{"compound": "ScPaV2Mo3O14", "space_group": "C2", "method": "ML-HSE06 hybrid DFT", "estimated band gap [eV]": 1.4}
{"compound": "Bi3TeS2Cl3", "space_group": "Pnma", "method": "ML-G0W0 with spin-orbit coupling", "estimated band gap [eV]": 2.0}
{"compound": "C12H22N4O10", "space_group": "P-1", "method": "ML-HSE06 hybrid DFT", "estimated band gap [eV]": 4.8}
{"compound": "Ti2UNi4Bi4", "space_group": "#121", "method": "ML-HSE06 hybrid DFT", "estimated band gap [eV]": 0.4}
{"compound": "AlVO4", "space_group": "#30", "method": "ML-HSE06 hybrid DFT", "estimated band gap [eV]": 3.2}
{"compound": "NaBi3S5", "space_group": "Pbam", "method": "ML-HSE06 hybrid DFT", "estimated band gap [eV]": 1.8}
{"compound": "ZnIn2SiTe3Se7", "space_group": "P3", "method": "ML-HSE06+D3", "estimated band gap [eV]": 1.8}
{"compound": "Al2GeSb2", "space_group": "P21", "method": "ML-HSE06 hybrid DFT", "estimated band gap [eV]": 1.2}
{"compound": "RbDySe2", "space_group": "#166", "method": "ML-DD-r²SCANH", "remark": "4f levels left out", "estimated band gap [eV]": 3.4}
{"compound": "NaAgZrS3", "space_group": "P21/m", "method": "ML-HSE06 hybrid DFT", "estimated band gap [eV]": 1.6}
{"compound": "Ba3Al2Cd3Co3N8", "space_group": "#9", "method": "ML-HSE06 hybrid DFT", "estimated band gap [eV]": 1.8}
{"compound": "La2W2S9", "space_group": "#2", "method": "ML-G0W0 with spin-orbit coupling", "estimated band gap [eV]": 1.9}
{"compound": "BaMgPt2O6", "space_group": "#20", "method": "ML-HSE06 with spin-orbit coupling", "estimated band gap [eV]": 3.7}
{"compound": "FrCs2BO3", "space_group": "#59", "method": "ML-HSE06 hybrid DFT", "estimated band gap [eV]": 3.7}
{"compound": "Rb2Li2TiSe4", "space_group": "P42/mcm", "method": "ML-HSE06 hybrid DFT", "estimated band gap [eV]": 2.8}
{"compound": "Fr2TcBr6", "space_group": "#225", "method": "ML-HSE06 hybrid DFT", "estimated band gap [eV]": 2.7}
{"compound": "NdPd3S4", "space_group": "Pm-3n", "method": "ML-HSE06 hybrid DFT", "remark": "4f levels left out", "estimated band gap [eV]": 0.0}
{"compound": "LaNbO4", "space_group": "#15", "method": "ML-DD-RSH-CAM with spin-orbit coupling", "estimated band gap [eV]": 6.6}
{"compound": "PdCo3(PN4)4", "space_group": "Pm", "method": "ML-HSE06 hybrid DFT", "estimated band gap [eV]": 0.4}
{"compound": "Tl3Sr2NpSe6", "space_group": "P-1", "method": "ML-HSE06 hybrid DFT", "estimated band gap [eV]": 0.8}
{"compound": "Co16Al15P", "space_group": "Cmmm", "method": "ML-HSE06 hybrid DFT", "estimated band gap [eV]": 0.0}
{"compound": "BaCu7O8", "space_group": "#156", "method": "ML-HSE06 hybrid DFT", "estimated band gap [eV]": 2.2}
{"compound": "YSc2Al3GeO11", "space_group": "#12", "method": "ML-HSE06 hybrid DFT", "estimated band gap [eV]": 5.8}
{"compound": "Sn3TeSe2", "space_group": "#164", "method": "ML-HSE06 hybrid DFT", "estimated band gap [eV]": 0.0}